## Au3N2(CN3)2 (P2_1/c, No. 14)
ML-r2SCAN shifted to the HSE06 gap results
limiting efficiency of a 0.5-micrometre-thick solar cell based on the direct absorption spectrum: 22.5 %

## AgBiPtS3 (P2_12_12_1, No. 19)
ML-r2SCAN + spin-orbit coupling results
linear spin-splitting coefficient for holes: 0.2220 eV Å

## Sc3IrGa5 (Amm2, No. 38)
ML-r2SCAN results
Pugh's ductility index (B/G): 1.64

## NdHf4ZrNi9Ru (P2/m, No. 10)
ML-r2SCAN results
remark: 4f moments left out
charge-current spin polarization P_j: 1 %